Estimates from a network trained on simulations (not simulated directly):

We ran ML-r²SCAN on intermetallic Ni$_3$Rh$_3$Pt$_2$ (No. 47) and found that its J$_s$ is 0.647 T.
We ran ML-GGA-PBEsol on Co2AlP (P4/mmm) and found that its J$_s$ is 0.225 T.